Formula; Space group; Functional; Estimated band gap [eV]
C10H16N4O7Zn; P-1; ML-r²SCAN+rVV10; 3.34
CsCo2S2; I4/mmm; ML-r2SCAN meta-GGA; 0.00